Q: What does ML-r2SCAN+rVV10 give for trigonal Ba₃S₂Se (P-3m1) (evaluated at temperature T = 300 K)?
A: The lattice thermal conductivity κ_pure of isotopically pure material is 5.2 W/m-K.

Task: estimate the ML-DFT (r2SCAN) result for tetragonal Na₆WN₄ (P4₂/nmc).
Answer: direction-averaged phonon thermal conductivity of the isotopically pure crystal at 300 K from the Boltzmann transport equation with r2SCAN 4.3 W/m-K

Q: What does ML-DFT (r2SCAN) give for monoclinic Y₃MgONSe₃ (P2₁/m)?
A: The direction-averaged phonon thermal conductivity of the isotopically pure crystal at 300 K from the Boltzmann transport equation with r2SCAN is 2.88 W/m-K.

Task: estimate the ML-r2SCAN+rVV10 result for orthorhombic Sr₂BeAs₂ (Cmc2₁).
Answer: direction-averaged phonon thermal conductivity of the isotopically pure crystal at 300 K from the Boltzmann transport equation with r2SCAN 3.11 W/m-K

Q: What does ML-DFT (r2SCAN) give for triclinic Ba₃Sr₂Ca₂Zn₅O₁₂ (P-1) (temperature: 300)?
A: The direction-averaged phonon thermal conductivity of the isotopically pure crystal at 300 K from the Boltzmann transport equation with r2SCAN is 2.09 W/m-K.

Q: What does ML-r2SCAN+rVV10 give for rhombohedral CuSiO₃ (copper(II) metasilicate) (R-3)?
A: The direction-averaged phonon thermal conductivity of the isotopically pure crystal at 300 K from the Boltzmann transport equation with r2SCAN is 7.9 W/m-K.

Q: What does ML-r2SCAN+rVV10 give for trigonal CaMn₂Sb₂ (P-3m1)?
A: The direction-averaged phonon thermal conductivity of the isotopically pure crystal at 300 K from the Boltzmann transport equation with r2SCAN is 5.8 W/m-K.

Q: What does ML-DFT (r2SCAN) give for orthorhombic HgCd₂S₃ (Cmc2₁)?
A: The direction-averaged phonon thermal conductivity of the isotopically pure crystal at 300 K from the Boltzmann transport equation with r2SCAN is 1.34 W/m-K.

Q: What does ML-r2SCAN+rVV10 give for cubic Fr₂KGaCl₆ (Fm-3m) (evaluated at temperature T = 300 K)?
A: The lattice thermal conductivity κ_pure of isotopically pure material is 0.61 W/m-K.

Q: What does ML-r2SCAN+rVV10 give for orthorhombic Ba₃CaTe₄ (Cmmm) (evaluated at temperature T = 300 K)?
A: The lattice thermal conductivity κ_pure of isotopically pure material is 4.2 W/m-K.

Task: estimate the ML-r2SCAN+rVV10 result for triclinic Ba₅Mg₂Sb₅F (P1) (evaluated at temperature T = 300 K).
Answer: lattice thermal conductivity κ_pure of isotopically pure material 1.39 W/m-K

Q: What does ML-DFT (r2SCAN) give for monoclinic BiNb₃O₉ (P2₁/m)?
A: The direction-averaged phonon thermal conductivity of the isotopically pure crystal at 300 K from the Boltzmann transport equation with r2SCAN is 2.07 W/m-K.

Task: estimate the ML-r2SCAN+rVV10 result for Al5In5Te3As6S3 (Pmm2) (temperature: 300).
Answer: direction-averaged phonon thermal conductivity of the isotopically pure crystal at 300 K from the Boltzmann transport equation with r2SCAN 5.2 W/m-K

Q: What does ML-DFT (r2SCAN) give for trigonal CdGeMoO₆ (P3) (evaluated at temperature T = 300 K)?
A: The lattice thermal conductivity κ_pure of isotopically pure material is 4.3 W/m-K.

Q: What does ML-r2SCAN+U give for cubic ErCrF₆ (Fm-3m) (evaluated at temperature T = 300 K)?
A: The lattice thermal conductivity κ_pure of isotopically pure material is 5.1 W/m-K.

Task: estimate the ML-DFT (r2SCAN) result for Cs2GeAs (P1) (temperature: 300).
Answer: direction-averaged phonon thermal conductivity of the isotopically pure crystal at 300 K from the Boltzmann transport equation with r2SCAN 0.276 W/m-K

Q: What does ML-DFT (r2SCAN) give for tetragonal Ag₄SiP₈ (I4₁/a) (evaluated at temperature T = 300 K)?
A: The lattice thermal conductivity κ_pure of isotopically pure material is 0.76 W/m-K.

Task: estimate the ML-DFT (r2SCAN) result for orthorhombic LuBiS₃ (Pnma) (temperature: 300).
Answer: direction-averaged phonon thermal conductivity of the isotopically pure crystal at 300 K from the Boltzmann transport equation with r2SCAN 1.86 W/m-K

Task: estimate the ML-DFT (r2SCAN) result for orthorhombic BaO₃ (Aea2).
Answer: direction-averaged phonon thermal conductivity of the isotopically pure crystal at 300 K from the Boltzmann transport equation with r2SCAN 1.87 W/m-K

Task: estimate the ML-DFT (r2SCAN) result for triclinic Hf₁₄ZrVO₃₂ (P1) (evaluated at temperature T = 300 K).
Answer: lattice thermal conductivity κ_pure of isotopically pure material 5.8 W/m-K

Q: What does ML-r2SCAN+rVV10 give for MgCdS2 (Pmn21)?
A: The direction-averaged phonon thermal conductivity of the isotopically pure crystal at 300 K from the Boltzmann transport equation with r2SCAN is 7.9 W/m-K.

Q: What does ML-r2SCAN+U give for CrVMoO7 (P-1) (at 300 K)?
A: The lattice thermal conductivity κ_pure of isotopically pure material is 2.40 W/m-K.

Task: estimate the ML-r2SCAN+rVV10 result for trigonal SiB₂CS₂ (P3m1).
Answer: direction-averaged phonon thermal conductivity of the isotopically pure crystal at 300 K from the Boltzmann transport equation with r2SCAN 212 W/m-K

Task: estimate the ML-r2SCAN+rVV10 result for monoclinic Tl₂LaAcSe₄ (P2/m) (evaluated at temperature T = 300 K).
Answer: lattice thermal conductivity κ_pure of isotopically pure material 0.93 W/m-K

Task: estimate the ML-DFT (r2SCAN) result for orthorhombic MgSi₂B₁₂ (Pnma) (evaluated at temperature T = 300 K).
Answer: lattice thermal conductivity κ_pure of isotopically pure material 25.0 W/m-K

Q: What does ML-DFT (r2SCAN) give for Sr6CdSn(BO3)6 (R-3) (at 300 K)?
A: The lattice thermal conductivity κ_pure of isotopically pure material is 1.73 W/m-K.

Q: What does ML-DFT (r2SCAN) give for Li2SrSnS4 (I-42m) (at 300 K)?
A: The lattice thermal conductivity κ_pure of isotopically pure material is 2.48 W/m-K.

Task: estimate the ML-DFT (r2SCAN) result for trigonal LaAg(SeO₄)₂ (P-3m1).
Answer: direction-averaged phonon thermal conductivity of the isotopically pure crystal at 300 K from the Boltzmann transport equation with r2SCAN 0.79 W/m-K

Q: What does ML-r2SCAN+rVV10 give for CsAgZrTe3 (P21/m)?
A: The direction-averaged phonon thermal conductivity of the isotopically pure crystal at 300 K from the Boltzmann transport equation with r2SCAN is 0.93 W/m-K.

Task: estimate the ML-r2SCAN+rVV10 result for orthorhombic MgZnTe₂ (Pna2₁) (evaluated at temperature T = 300 K).
Answer: lattice thermal conductivity κ_pure of isotopically pure material 9.2 W/m-K

Q: What does ML-DFT (r2SCAN) give for orthorhombic NaZnSb (sodium zinc antimonide) (Pnma) (evaluated at temperature T = 300 K)?
A: The lattice thermal conductivity κ_pure of isotopically pure material is 1.44 W/m-K.

Q: What does ML-r2SCAN+U give for triclinic TaSb₃O₈ (P-1) (evaluated at temperature T = 300 K)?
A: The lattice thermal conductivity κ_pure of isotopically pure material is 3.01 W/m-K.